Estimated by a model fitted to DFT

Task: estimate the ML-estimated r²SCAN+rVV10 result for tetragonal MnGa(001)/tetragonal BaTiO3(100) (remark: this method failed a lab check: work of separation).
Answer: work of separation W_sep 2.58 J m-2

Task: estimate the ML-estimated r²SCAN+rVV10 result for hexagonal Zr(10-10)/hexagonal Nb3Se4(10-10).
Answer: work of separation W_sep 2.17 J m-2

Task: estimate the ML-estimated r²SCAN+rVV10 result for F-43m GaN(100) on F-43m AlSb(100).
Answer: work of separation W_sep 3.48 J m-2

Task: estimate the ML-estimated r²SCAN+rVV10 result for cubic V3Sn(100)/orthorhombic PtSi(100).
Answer: work of separation W_sep 3.44 J m-2

Q: What does ML-estimated r²SCAN+rVV10 give for cubic ThN(100)/orthorhombic GeAsSe(001) (remark: this method failed a lab check: work of separation)?
A: The work of separation W_sep is 1.58 J m-2.

Q: What does ML-estimated r²SCAN+rVV10 give for C40 TaGe2(10-10)/β-Mn-type Mo3Al2C(110)?
A: The work of separation W_sep is 3.7 J m-2.

Task: estimate the ML-estimated r²SCAN+rVV10 result for I41/amd Sn(110) on P63/mmc AuSn(0001).
Answer: work of separation W_sep 1.85 J m-2

Task: estimate the ML-estimated r²SCAN+rVV10 result for hexagonal ZrB2(0001)/rhombohedral LiCoO2(10-14) (remark: this method failed a lab check: work of separation).
Answer: work of separation W_sep 4.02 J m-2